Estimates, from a fitted model

# ML-estimated band gap [eV]; ML-estimated energy of formation [eV/atom]; ML-estimated Debye temperature [K]; ML-estimated static dielectric constant ε_s
KNdTa2S7 | 1.36 -1.5 219 26.8
MgAl$_{3}$BiTe$_{7}$ | 1.10 -0.58 184 18.5
K$_{2}$MoSe$_{4}$ | 1.76 -0.9 147 8.8
YbIn$_{0.8}$Fe$_{0.2}$O$_{3}$ | 3.13 -2.8 422 20.6
ScCoO3 | 1.72 -2.6 616 16.4
CrSiTe$_{2.88}$Se$_{0.12}$ (space group R$\bar{3}$, rhombohedral) | 0.39 -0.32 224 15.9
Rb2Ge2S5 | 3.03 -0.9 183 7.5
Sr$_{0.85}$Ca$_{0.15}$TiO$_{3}$ | 3.25 -3.5 538 347